Estimates, from a fitted model

For each compound: ML-estimated indentation hardness [GPa]; ML-estimated bulk modulus K [gigapascals]; ML-estimated Debye temperature Θ_D [K]; ML-estimated linear thermal expansion coefficient [10⁻⁶/K]; ML-estimated volume per atom [Å^3]
La₃Ga₅O₁₂ is 10.2 138 452 8.3 13.3
Ti₀.₁V₀.₉C is 32.7 275 924 8.1 9.4
PdCoNiMg is 2.47 134 333 14.7 13.7
Ta₀.₇V₀.₃C is 32.7 323 637 7.5 10.6
Te₂.₂₉Cr₀.₂₁P₀.₀₉Ti₀.₄₁O₅ is 4.74 47.0 314 11.9 14.8
FeCuRhMn is 3.47 141 351 12.9 13.1
ScB0.6Rh3C0.4 is 8.7 218 398 8.7 13.3
KVH₂O₂ is 3.30 43.8 418 19.2 11.9